Surrogate-model predictions

Within estimated HSE06, oxygen on the sulfur site paired with a Ti_W substitution in bulk 2H-WS2 (remark: shallow levels aren't counted) is found to have a charge transition level (-1/-2) below the conduction band minimum of 0.8 eV.
Within surrogate HSE06, Br on O's site next to Ti on Zr's site in Hf0.5Zr0.5O2 in hafnia's polar orthorhombic form, with Hf and Zr in alternate (001) planes (remark: shallow levels aren't counted) is found to have a transition level above valence band (-1/-2) of 5.22 eV.
Ge migration by the interstitial mechanism in LiTaO3 [R3c] (rhombohedral, charge -2) was studied in ML-estimated r2SCAN, where its kinetic barrier to long-range diffusion equals 0.93 eV.
Within ML-HSE06, a nearest-neighbor pair of the In vacancy and Ga substituting for In in bixbyite In2O3 [Ia-3] is found to have a pair binding energy at total charge 0 of 0.35 eV.